Estimated by a model fitted to DFT

zinc-blende GaAs (F-43m), Ba on Ga's site next to interstitial H
functional: surrogate HSE
remark: shallow levels aren't counted
charge-state transition level (0/+) referenced to the VBM: 0.05 eV

monoclinic HfO2 (P21/c), P on O's site next to interstitial K
functional: estimated HSE
remark: shallow levels aren't counted
charge-state transition level (2-/0) referenced to the VBM: 5.61 eV

diamond cubic Si (Fd-3m), Ag on Si's site next to interstitial F
functional: ML-HSE
remark: shallow levels aren't counted
charge-state transition level (-/0) referenced to the VBM: 0.84 eV

rhombohedral lanthanum aluminum oxide, Na_Al–Nb_Al pair
functional: ML-HSE
remark: shallow levels aren't counted
charge-state transition level (2-/-) referenced to the VBM: 4.75 eV

gallium(III) nitride, Lu_Ga–Sr_Ga pair
functional: ML-predicted HSE
remark: shallow levels aren't counted
charge-state transition level (0/+) referenced to the VBM: 0.3 eV

beta-trisilicon tetranitride (P6₃/m), C_N–Cᵢ pair
functional: ML-predicted HSE
remark: shallow levels aren't counted
charge-state transition level (0/+) referenced to the VBM: 2.56 eV

rutile stannic oxide (P4₂/mnm), Hf_Sn–Vac_Sn pair
functional: ML-predicted HSE
remark: shallow levels aren't counted
charge-state transition level (-/0) referenced to the VBM: 1.83 eV

alpha-Al2O3 (R-3c), S on O's site next to Sc on Al's site
functional: ML-predicted HSE
remark: shallow levels aren't counted
charge-state transition level (0/+) referenced to the VBM: 1.92 eV

4H-SiC (P63mc), Te on Si's site next to Ti on C's site
functional: ML-predicted HSE
remark: shallow levels aren't counted
charge-state transition level (0/+) referenced to the VBM: 2.5 eV

zinc(II) selenide, In_Zn–W_Zn pair
functional: ML-estimated HSE
remark: shallow levels aren't counted
charge-state transition level (2+/3+) referenced to the VBM: 0.78 eV

beta-Ga2O3 (C2/m), As on O's site next to In on Ga's site
functional: ML-HSE
remark: shallow levels aren't counted
charge-state transition level (3+/5+) referenced to the VBM: 0.97 eV

α-quartz silicon dioxide (P3₂21), As_O–Nb_Si pair
functional: estimated HSE
remark: shallow levels aren't counted
charge-state transition level (0/+) referenced to the VBM: 2.59 eV

ordered Hf₀.₅Zr₀.₅O₂ (Pc), C_O–In_Hf pair, atomically ordered alloy
functional: ML-estimated HSE
remark: shallow levels aren't counted
charge-state transition level (-/+) referenced to the VBM: 3.3 eV

carbon (Fd-3m), fluorine interstitial next to the vanadium interstitial
functional: ML-predicted HSE
remark: shallow levels aren't counted
charge-state transition level (-/0) referenced to the VBM: 4.62 eV

cubic yttrium(III) oxide (Ia-3), Al_Y–Te_O pair
functional: ML-estimated HSE
remark: shallow levels aren't counted
charge-state transition level (2+/4+) referenced to the VBM: 0.93 eV

monoclinic zirconium oxide (P2₁/c), Mn_Zr–Zn_Zr pair
functional: ML-predicted HSE
remark: shallow levels aren't counted
charge-state transition level (-/0) referenced to the VBM: 1.19 eV